{"formula": "amorphous Ta20.4Si11.1Al3.1O40.6N24.9", "xc": "ML-r²SCAN", "remark": "a learned potential made the glass", "formation energy E_f [eV per atom]": -2.13}
{"formula": "amorphous Ta15.6Si11.7Sr5.2O67.5", "xc": "ML-r²SCAN", "remark": "a learned potential made the glass", "formation energy E_f [eV per atom]": -3.03}